Output of a DFT surrogate for known or invented materials (not calculations).

BaO [P6_3/mmc] | ML-r2SCAN meta-GGA | ε_inf 3.98
tetragonal zinc gallium telluride (100)/orthorhombic silver copper sulfide (100) | ML-r2SCAN+rVV10 (remark: this method failed a lab check) | interface separation energy 0.48 J/m^2